## amorphous Ta79Al21 oxide
ML-r2SCAN+rVV10 results
remark: a learned potential made the glass
mass per unit volume: 6.84 g/cm^3

## amorphous ZrO2–WO3–SiO2–Nb2O5 (68.4 mol% ZrO2, 22.4 mol% WO3, 7.1 mol% SiO2, 2 mol% Nb2O5)
ML-r2SCAN+rVV10 results
remark: a learned potential made the glass
mass per unit volume: 5.48 g/cm^3

## amorphous In2O3–Ga2O3–Nb2O5 (48 mol% In2O3, 47 mol% Ga2O3, 5 mol% Nb2O5)
ML-r2SCAN+rVV10 results
remark: a learned potential made the glass
mass per unit volume: 6.07 g/cm^3

## amorphous Ti48Fe25Ba13Ga14 oxide
ML-r2SCAN+rVV10 results
remark: a learned potential made the glass
mass per unit volume: 4.57 g/cm^3